Rough figures, taken from calculations and perturbed at random

We ran approximate HSE06 on the nearest-neighbour configuration of a single W atom replacing Hf and the Sr-on-Hf substitution in Hf0.5Zr0.5O2 in hafnia's polar orthorhombic form, with Hf and Zr in alternate (001) planes and found that its thermodynamic charge transition level (0/-1) from the valence band is 3.31 eV.

When interstitial C next to interstitial C in silicon is calculated with approximate HSE06 (remark: at or just beyond a band edge in HSE06), the transition level above valence band (+1/0) is -0.13 eV.

We ran approximate HSE06 on the nearest-neighbour pair of one Zr atom in place of a host La atom and the Hf_La substitutional defect in hexagonal La2O3 [P-3m1] and found that its thermodynamic +2/0 level above the valence band is 4.78 eV.

We ran approximate HSE06 on a nearest-neighbor pair of the nitrogen vacancy and a hafnium atom occupying an aluminum site in wurtzite AlN [P63mc] and found that its ε(-1/-2) − E_V is 4.69 eV.

We ran approximate HSE06 on the Mg_Hf-V_O pair in monoclinic HfO2 and found that its thermodynamic -1/-2 level above the valence band is 4.81 eV.

When a complex of a P_C substitution and Si at a C site in 4H-SiC [P63mc] is calculated with approximate HSE06, the +2/+1 level, VBM-referenced is -0.35 eV.

We ran approximate HSE06 on Ca on Al's site next to Si on Al's site in α-Al2O3 and found that its transition level for +1/0 relative to the VBM is 1.15 eV.

When F in place of one O atom in monoclinic ZrO2 is calculated with approximate HSE06, the transition level for +1/0 relative to the VBM is 4.97 eV.

When a complex of P on the N site and a missing Ga atom in α-GaN is calculated with approximate HSE06 (remark: P_N–v_Ga(0) can rearrange into a lower defect; P_N–v_Ga can rearrange into a lower defect), the (0/-1) level measured from the valence band maximum is 1.12 eV.